{"compound": "Cu2CdSiTe2Se2", "space_group": "Fmm2, No. 42", "system": "(010) face, from the bulk band edges", "method": "ML-r²SCAN+rVV10", "VBM depth below vacuum [eV]": 5.2}
{"compound": "Li4Sr3Ge2N6", "space_group": "C2/m, No. 12", "system": "(001) face, from the bulk band edges", "method": "ML-HSE06 hybrid DFT", "VBM depth below vacuum [eV]": 2.9}
{"compound": "GeO2", "space_group": "Pbcn", "system": "(110) surface, from the bulk band edges", "method": "ML-r2SCAN meta-GGA", "VBM depth below vacuum [eV]": 8.5}
{"compound": "Sr2IrO5", "space_group": "R3, No. 146", "system": "(01-15) face, from the bulk band edges", "method": "ML-HSE06 hybrid DFT", "VBM depth below vacuum [eV]": 6.3}
{"compound": "AgPmSe2", "space_group": "P-3m1, No. 164", "system": "(10-10) face, from the bulk band edges", "method": "ML-r2SCAN meta-GGA", "remark": "4f levels left out", "VBM depth below vacuum [eV]": 5.7}
{"compound": "AgZnF5", "space_group": "P-1, No. 2", "system": "(001) face, from the bulk band edges", "method": "ML-r2SCAN meta-GGA", "VBM depth below vacuum [eV]": 9.0}
{"compound": "Ca3(AsO4)2", "space_group": "R-3m", "system": "(0001) surface, from the bulk band edges", "method": "ML-r2SCAN meta-GGA", "VBM depth below vacuum [eV]": 5.2}
{"compound": "Ca2Cu3O5", "space_group": "Cmmm, No. 65", "system": "(100) face, from the bulk band edges", "method": "ML-r2SCAN meta-GGA", "VBM depth below vacuum [eV]": 4.9}
{"compound": "Ba3RuNb4O14F", "space_group": "P4bm, No. 100", "system": "(111) face, from the bulk band edges", "method": "ML-r2SCAN meta-GGA", "VBM depth below vacuum [eV]": 4.5}
{"compound": "ZnB2Se4", "space_group": "I-4, No. 82", "system": "(100) face, from the bulk band edges", "method": "ML-r2SCAN meta-GGA", "VBM depth below vacuum [eV]": 6.2}
{"compound": "SnSeS", "space_group": "P-4n2, No. 118", "system": "(111) face, from the bulk band edges", "method": "ML-r²SCAN+rVV10", "VBM depth below vacuum [eV]": 6.2}
{"compound": "K2Ge2Se5", "space_group": "C2/c, No. 15", "system": "(110) face, from the bulk band edges", "method": "ML-HSE06 hybrid DFT", "VBM depth below vacuum [eV]": 5.6}
{"compound": "Rb3Sc2US6", "space_group": "C2/m, No. 12", "system": "(11-1) face, from the bulk band edges", "method": "ML-HSE06 hybrid DFT", "VBM depth below vacuum [eV]": 2.8}
{"compound": "KHgF3", "space_group": "Pm-3m", "system": "(100) surface, from the bulk band edges", "method": "ML-HSE06 hybrid DFT", "VBM depth below vacuum [eV]": 6.6}
{"compound": "C15H14BrNO", "space_group": "P-1, No. 2", "system": "(010) face, from the bulk band edges", "method": "ML-HSE06 hybrid DFT", "VBM depth below vacuum [eV]": 5.8}
{"compound": "CuAgH10C8N4", "space_group": "P23, No. 195", "system": "(110) face, from the bulk band edges", "method": "ML-HSE06 hybrid DFT", "VBM depth below vacuum [eV]": 6.5}